Estimated by a model fitted to DFT

When the Cu-Mo pair (Cu_Ti–Mo_Ti) in rutile titania is calculated with estimated HSE06 hybrid DFT (remark: shallow levels aren't counted), the (1-/2-) defect level above the top of the valence band is 2.55 eV.